compound	space group	theory	estimated band gap [eV]
Ti6In2N	I4/mmm	ML-r²SCAN	0.00